These calculated values have been blurred a little, so none is exact

## ferroelectric orthorhombic hafnium oxide, strontium-titanium pair (Sr_Hf–Ti_Hf)
approximate HSE06 results
association energy ((Sr_Hf-Ti_Hf)⁴⁻ formed from Sr_Hf²⁻ + Ti_Hf²⁻, positive if bound): -0.56 eV

## 3C-silicon carbide, aluminum-vacancy pair (Al_Si–V_Si)
approximate HSE06 results
remark: Al_Si–v_Si(0) can rearrange into a lower defect; Al_Si–v_Si can rearrange into a lower defect; Al_Si(0) may not be converged; v_Si can rearrange into a lower defect
association energy ((Al_Si-V_Si)⁰ formed from Al_Si⁰ + V_Si⁰, positive if bound): 0.52 eV